{"compound": "NiFe2Cl6", "space_group": "P2/m", "method": "ML-r2SCAN+U+rVV10", "spacing of the two lowest conduction bands in the spin channel of the CBM [eV]": 0.03}
{"compound": "MnCuF5", "space_group": "Immm", "method": "ML-DFT (r2SCAN)", "spacing of the two lowest conduction bands in the spin channel of the CBM [eV]": 1.82}
{"compound": "RuGdC2S3O3", "space_group": "C2/m", "method": "ML-DFT (r2SCAN)", "spacing of the two lowest conduction bands in the spin channel of the CBM [eV]": 0.20}
{"compound": "UThCs2S6", "space_group": "Fm-3m", "method": "ML-r2SCAN+rVV10", "spacing of the two lowest conduction bands in the spin channel of the CBM [eV]": 0.02}
{"compound": "Ti4Tl3NiO12", "space_group": "P1", "method": "ML-r2SCAN+U", "spacing of the two lowest conduction bands in the spin channel of the CBM [eV]": 1.14}
{"compound": "GdNaFr2I6", "space_group": "Fm-3m", "method": "ML-r2SCAN+rVV10", "spacing of the two lowest conduction bands in the spin channel of the CBM [eV]": 0.02}
{"compound": "RuRbF7", "space_group": "P21/c", "method": "ML-r2SCAN+rVV10", "spacing of the two lowest conduction bands in the spin channel of the CBM [eV]": 0.00}
{"compound": "Ru2TiCa6O12", "space_group": "R32", "method": "ML-DFT (r2SCAN)", "spacing of the two lowest conduction bands in the spin channel of the CBM [eV]": 0.01}
{"compound": "GdSe2H2Cl", "space_group": "P21/m", "method": "ML-DFT (r2SCAN)", "spacing of the two lowest conduction bands in the spin channel of the CBM [eV]": 0.08}
{"compound": "RuAlLi2K2F11", "space_group": "P1", "method": "ML-DFT (r2SCAN)", "spacing of the two lowest conduction bands in the spin channel of the CBM [eV]": 0.04}
{"compound": "Ga2MnCaO6", "space_group": "P-3m1", "method": "ML-r2SCAN+U", "spacing of the two lowest conduction bands in the spin channel of the CBM [eV]": 0.01}
{"compound": "GdTl3Br6", "space_group": "C2", "method": "ML-r2SCAN+rVV10", "spacing of the two lowest conduction bands in the spin channel of the CBM [eV]": 0.01}
{"compound": "MnCeK2O4", "space_group": "P-1", "method": "ML-r2SCAN+U", "spacing of the two lowest conduction bands in the spin channel of the CBM [eV]": 0.02}
{"compound": "TiMnCsBr6", "space_group": "I-4", "method": "ML-r2SCAN+U+rVV10", "spacing of the two lowest conduction bands in the spin channel of the CBM [eV]": 0.01}
{"compound": "NpTl2PbBr8", "space_group": "P2/m", "method": "ML-r2SCAN+rVV10", "spacing of the two lowest conduction bands in the spin channel of the CBM [eV]": 0.02}
{"compound": "Na6Cu9(AsO4)8", "space_group": "P-1", "method": "ML-DFT (r2SCAN)", "spacing of the two lowest conduction bands in the spin channel of the CBM [eV]": 0.02}
{"compound": "Cs2KNpBr6", "space_group": "Fm-3m", "method": "ML-r2SCAN+U+rVV10", "spacing of the two lowest conduction bands in the spin channel of the CBM [eV]": 0.01}
{"compound": "MnMg3Br8", "space_group": "R-3m", "method": "ML-r2SCAN+U+rVV10", "spacing of the two lowest conduction bands in the spin channel of the CBM [eV]": 0.05}
{"compound": "CoCsF3", "space_group": "C2/m", "method": "ML-r2SCAN+U", "spacing of the two lowest conduction bands in the spin channel of the CBM [eV]": 0.03}
{"compound": "C14H14CuHf4O6", "space_group": "P-1", "method": "ML-r2SCAN+rVV10", "spacing of the two lowest conduction bands in the spin channel of the CBM [eV]": 0.56}
{"compound": "C34H30N2CoO12", "space_group": "P-1", "method": "ML-r2SCAN+rVV10", "spacing of the two lowest conduction bands in the spin channel of the CBM [eV]": 0.15}
{"compound": "Na3EuC3O9", "space_group": "Ama2", "method": "ML-DFT (r2SCAN)", "spacing of the two lowest conduction bands in the spin channel of the CBM [eV]": 0.01}
{"compound": "CrGaPtO4", "space_group": "Imma", "method": "ML-r2SCAN+U", "spacing of the two lowest conduction bands in the spin channel of the CBM [eV]": 0.38}
{"compound": "KNaPuCl6", "space_group": "P-31c", "method": "ML-r2SCAN+rVV10", "spacing of the two lowest conduction bands in the spin channel of the CBM [eV]": 0.00}